Mg3Al6GeAu2 (space group R-3m)
functional: ML-rev-vdW-DF2
DOS(E_F): 0.298 per eV per atom